Machine-learning estimates, not calculations

Calculations on trigonal Ti<sub>2</sub>O(10-10) grown on trigonal BaSb<sub>2</sub>O<sub>6</sub>(11-20) with ML-r2SCAN+rVV10 (remark: this method failed a lab check: work of separation) yield an interfacial work of separation of 4.7 J/m2.

With ML-r2SCAN+rVV10, we obtain for hexagonal Ta<sub>4</sub>AlC<sub>3</sub>(0001) grown on cubic CsPbF<sub>3</sub>(110) (remark: this method failed a lab check: work of separation) an interfacial work of separation of 0.9 J/m2.

Calculations on P63/mmc NiAs(10-10) on F-43m NbRuSb(110) with ML-r2SCAN+rVV10 (remark: this method failed a lab check: work of separation) yield an interfacial work of separation of 2.1 J/m2.

Calculations on half-Heusler ZrCoBi(110) grown on cubic BaF<sub>2</sub>(110) with ML-r2SCAN+rVV10 yield an interfacial work of separation of 1 J/m2.

With ML-r2SCAN+rVV10, we obtain for anti-ThCr2Si2-type Gd<sub>2</sub>BiO<sub>2</sub>(101) grown on CsCl-type TmTl(110) an interfacial work of separation of 1.6 J/m2.

Calculations on cementite-type Cr<sub>3</sub>C(010) grown on hexagonal Ta<sub>2</sub>AlC(0001) with ML-r2SCAN+rVV10 yield an interfacial work of separation of 6.2 J/m2.

Calculations on Fm-3m Pt(100) on Pa-3 MgSe2(100) with ML-r2SCAN+rVV10 (remark: this method failed a lab check: work of separation) yield an interfacial work of separation of 2.2 J/m2.

With ML-r2SCAN+rVV10, we obtain for monoclinic AlNbO<sub>4</sub>(110) grown on hexagonal BaAgSb(0001) an interfacial work of separation of 0.6 J/m2.

Calculations on rhombohedral MgTiO<sub>3</sub>(01-12) grown on orthorhombic perovskite NaMgF<sub>3</sub>(010) with ML-r2SCAN+rVV10 yield an interfacial work of separation of 1.6 J/m2.

With ML-r2SCAN+rVV10, we obtain for tetragonal Ta<sub>2</sub>Si(211) grown on trigonal Te(10-10) (remark: this method failed a lab check: work of separation) an interfacial work of separation of 2.2 J/m2.

With ML-r2SCAN+rVV10, we obtain for rhombohedral trifluoride-structured AlF<sub>3</sub>(11−20) covered by Hf(0001) (remark: this method failed a lab check: a work of adhesion's change between two substrates) an interfacial work of separation of 1.1 J/m2.

Calculations on tetragonal Mo<sub>5</sub>Ge<sub>3</sub>(100) grown on SiO<sub>2</sub>(110) (I-42d) with ML-r2SCAN+rVV10 (remark: this method failed a lab check: work of separation) yield an interfacial work of separation of 1.8 J/m2.